# Properties predicted by machine learning for materials that may not exist (not calculations)

Formula  Space group  System  Theory  Remark  Result
monolayer PtTe$_{2}$/TiS$_{2}$ interface  -  -  ML-r²SCAN+rVV10 with HSE06 band edges  this method failed a lab check  n-type barrier height 1.03 eV
HfAlCu$_{4}$PRhSe  F$\bar{4}$3m, cubic  -  ML-PBEsol + SOC  -  bulk resistivity at room temperature 60 μΩ-cm
YPd$_{2}$  Cmcm, orthorhombic  -  ML-r2SCAN  -  bulk resistivity at room temperature 12.3 μΩ-cm
Mn6RhPt  P4/mmm  -  ML-r2SCAN  -  Drude plasma energy ħΩ_p 3.64 eV
PdRhVS$_{4}$  Imma, orthorhombic  -  ML-r2SCAN  -  K$_{0}$ 110 GPa
melt-quenched amorphous 37.1Al$_{2}$O$_{3}$–60.1SiO$_{2}$–2.8Ta$_{2}$O$_{5}$ (mol%)  -  -  ML-r2SCAN  a learned potential made the glass  estimated electronic band gap taking tail states into account 4.33 eV
La$_{3}$AlF$_{12}$  P2$_{1}$3, cubic  F vacancy defect (Vac$_\text{F}$)  ML-DD-RSH-CAM  further charges may be stable  E(1+/0) - E$_{VBM}$ 8.80 eV
BaB$_{4}$  I4/mmm, tetragonal  (001) facet  ML-r2SCAN  -  surface energy per unit area 0.77 J/m²
Pt (100) (Fm$\bar{3}$m) on a Ba$_{2}$ZnBi$_{2}$ (010) (Ibam) substrate  -  -  ML-r²SCAN+rVV10  this method failed a lab check  work of interfacial separation 2.28 J/m²
melt-quenched amorphous 25Y$_{2}$O$_{3}$–43.7SiO$_{2}$–31.2SrO (mol%)  -  -  an ML model of a learned potential  -  mass density 4.15 g/cm^3
BN (0001) (P6$_{3}$/mmc)/BiVO$_{4}$ (11$\bar{1}$) (C2/c) stack  -  -  ML-r²SCAN+rVV10 with HSE06 band edges  -  hole barrier from BN into BiVO$_{4}$ -0.19 eV
ordered In$_{0.5}$Al$_{0.5}$P  I$\bar{4}$2d, tetragonal  Mg dopant on an In site (Mg$_\text{In}$), in the growth regime where the defect forms most readily  ML-r²SCAN with HSE06 band edges  further charges may be stable  defect formation enthalpy with the Fermi energy at midgap 0.32 eV
RbBeAsO$_{4}$  Pna2$_{1}$, orthorhombic  -  ML-r2SCAN  -  hole effective mass m$_{h}$* 4.8 m_0
Hf$_{2}$Zr$_{10}$Ta$_{2}$TiNi$_{5}$  Pmn2$_{1}$, orthorhombic  -  ML-r2SCAN  -  K$_{0}$ 126 GPa
monolayer BiOBr on VSe2  -  -  ML-r²SCAN+rVV10  -  unrelaxed W$_{sep}$ 0.24 J/m²
Cd2Mg11O13  Immm  (011) surface  ML-r²SCAN+U  -  surface energy per unit area 1.23 J/m²
ordered Al$_{0.875}$Ga$_{0.125}$CuN$_{2}$  I4, tetragonal  -  ML-r2SCAN  without LO-TO splitting  highest-frequency Γ mode without LO–TO splitting 853 1/cm
K2NbH6  P-62m  -  ML-r2SCAN  -  estimated bandgap energy 0.00 eV
Sc$_{3}$AsSe$_{3}$  I4$_{1}$32, cubic  (100) facet  ML-r²SCAN+rVV10  -  ionization potential 5.11 eV
melt-quenched amorphous 69.3HfO$_{2}$–25.5Nb$_{2}$O$_{5}$–5.2Sc$_{2}$O$_{3}$ (mol%)  -  -  ML-r²SCAN+rVV10  a learned potential made the glass  mass density 6.94 g/cm^3
TeO$_{2}$ (101) (P4$_{1}$2$_{1}$2) on a Co (0001) (P6$_{3}$/mmc) substrate  -  -  ML-r²SCAN+rVV10  this method failed a lab check  work of interfacial separation 1.57 J/m²
a-Zr$_{64}$Ta$_{30}$Y$_{6}$  -  -  ML-r2SCAN  a learned potential made the glass  mass density 8.82 g/cm^3
calcium titanium trioxide  I4/mcm, tetragonal  (100) facet  ML-r²SCAN+rVV10  -  ionization potential 6.65 eV
GaPb2Sb  I-42d  (001) surface  ML-r²SCAN+rVV10  -  surface energy per unit area 0.51 J/m²